Approximate values from a learned model for materials that may not exist.

Within an ML model of a learned potential, melt-quenched amorphous Hf0.54Sc0.46O1.45N0.22 is found to have a density of 5.17 g/cm³.
amorphous Ge42Ga5S53 was studied in an ML model of a learned potential, where its density equals 3.49 g/cm³.
Within an ML model of a learned potential, melt-quenched amorphous Si0.55Mg0.32Y0.13O1.13N0.32 is found to have a density of 3.11 g/cm³.
Within an ML model of a learned potential, melt-quenched amorphous La2O3-Al2O3-GeO2 (molar ratio 35:31.7:33.3) is found to have a density of 4.66 g/cm³.
amorphous Sb32As9Se59 was studied in an ML model of a learned potential, where its density equals 5.01 g/cm³.
Within an ML model of a learned potential, amorphous Sb14Si3Se55S28 is found to have a density of 3.90 g/cm³.
melt-quenched amorphous S48Ge27Ga13Al12 was studied in an ML model of a learned potential, where its density equals 3.33 g/cm³.
melt-quenched amorphous Se65Ga25Sb10 was studied in an ML model of a learned potential, where its density equals 4.78 g/cm³.
melt-quenched amorphous S76Si24 was studied in an ML model of a learned potential, where its density equals 1.79 g/cm³.
melt-quenched amorphous Si0.45Mg0.43La0.12O1.34N0.12 was studied in an ML model of a learned potential, where its density equals 3.30 g/cm³.
Within an ML model of a learned potential, amorphous Si57Y43 oxynitride with 40% N is found to have a density of 3.96 g/cm³.
melt-quenched amorphous Se47Ge37Sb16 was studied in an ML model of a learned potential, where its density equals 4.89 g/cm³.
melt-quenched amorphous S65Se22Ge13 was studied in an ML model of a learned potential, where its density equals 2.65 g/cm³.
Within an ML model of a learned potential, melt-quenched amorphous Si0.69Al0.24Sc0.07O1.17N0.45 is found to have a density of 2.69 g/cm³.
amorphous As72Al28 oxynitride with 32% N was studied in an ML model of a learned potential, where its density equals 3.86 g/cm³.
Within an ML model of a learned potential, melt-quenched amorphous Al2O3-SiO2-MgO-La2O3 (molar ratio 23.5:34.9:30.9:10.7) is found to have a density of 3.46 g/cm³.
melt-quenched amorphous SiO2-Y2O3 (molar ratio 72.6:27.4) was studied in an ML model of a learned potential, where its density equals 3.59 g/cm³.
Within an ML model of a learned potential, melt-quenched amorphous SrO-SiO2 (molar ratio 63:37) is found to have a density of 3.88 g/cm³.
Within an ML model of a learned potential, melt-quenched amorphous S55Se16Ge15Si8Sb6 is found to have a density of 2.75 g/cm³.
Within an ML model of a learned potential, melt-quenched amorphous Sb49Se31Ge20 is found to have a density of 5.44 g/cm³.
Within an ML model of a learned potential, melt-quenched amorphous Si0.7Al0.19Ta0.11O1.65N0.2 is found to have a density of 3.00 g/cm³.
Within an ML model of a learned potential, melt-quenched amorphous SiO2-Ta2O5-Al2O3-TiO2 (molar ratio 64.1:20.5:7.7:7.7) is found to have a density of 3.82 g/cm³.
melt-quenched amorphous In2O3-SiO2-Ta2O5-TiO2 (molar ratio 29.2:55.6:9.7:5.6) was studied in an ML model of a learned potential, where its density equals 4.29 g/cm³.
melt-quenched amorphous S70Ge26Si4 was studied in an ML model of a learned potential, where its density equals 2.21 g/cm³.